Estimates for ideal, clean interfaces

ML-r2SCAN+rVV10 predicts that WSi2(101) with a Ti(10-10) overlayer has a work of separation of 4.46 J/m^2.